Surrogate-model predictions for known or invented materials.

PtBi$_2$/4H-SiC(0001) Schottky contact | ML-r²SCAN | interface energy 1.34 J/m²
CaGe$_2$/H-terminated diamond(001) Schottky contact | ML-r²SCAN | interface energy 0.77 J/m²
La$_2$Ni$_3$/diamond(110) Schottky contact | ML-r²SCAN | interface energy 3.38 J/m²
Ca$_5$Sb$_3$/BeTe(110) Schottky contact | ML-r²SCAN | interface energy -0.76 J/m²
Pt$_3$In/BP(110) Schottky contact | ML-r²SCAN | interface energy 0.96 J/m²
HfSi/AlN(0001) Schottky contact | ML-r²SCAN | interface energy 2.26 J/m²
ZrGa$_2$/BP(001) Schottky contact | ML-r²SCAN | interface energy 1.22 J/m²
PdSb/3C-SiC(001) Schottky contact | ML-r²SCAN | interface energy 1.31 J/m²
ScAg$_4$/Ga$_2$AsSb(001) Schottky contact | ML-r²SCAN | interface energy 0.24 J/m²
MgRh/6H-SiC(0001) Schottky contact | ML-r²SCAN | interface energy 1.19 J/m²
MoAl$_5$/AlGaAs$_2$(110) Schottky contact | ML-r²SCAN | interface energy 1.15 J/m²
CaSi$_2$/CdSe(0001) Schottky contact | ML-r²SCAN | interface energy -1.74 J/m²
ScIn$_3$/c-BN(001) Schottky contact | ML-r²SCAN | interface energy 3.24 J/m²
ZrOs2 on β-Ga2O3(001) | ML-r²SCAN | interface energy -0.70 J/m²
PtCoO$_2$/AlAs(001) Schottky contact | ML-r²SCAN | interface energy -3.76 J/m²
Ti$_3$Rh$_5$/O-terminated diamond(001) Schottky contact | ML-r²SCAN | interface energy -3.46 J/m²